Estimates, from a fitted model

For each compound: ML-estimated band gap E_g [eV]; ML-estimated formation enthalpy per atom [eV/atom]; ML-estimated compression modulus [GPa]; ML-estimated Debye temperature [K]; ML-estimated total thermal conductivity [W m⁻¹ K⁻¹]
CsPS5.76Te0.24 is 2.68 -0.57 13 180 0.75
KGe3P3 is 1.90 -0.29 25 260 3.38
Cs2Ga2Br6 is 3.51 -1.52 12 120 0.53
Na3LaN2 is 1.54 -0.50 57 360 2.66
Cs2Co2S3 is 1.42 -0.92 24 190 1.38
Fe2GaBi2AgSe8 is 0.60 -0.40 39 190 0.87
Sn0.09Pb0.91Se is 0.12 -0.49 52 170 1.32
Ge0.6TePb0.4 is 0.47 -0.27 34 170 0.76